These calculated values have been blurred a little, so none is exact

baddeleyite-type hafnia, S-F pair (S_O–F_i)
functional: approximate HSE06 hybrid DFT
remark: S_O–F_i can rearrange into a lower defect
transition level above valence band (+2/+1): 1.71 eV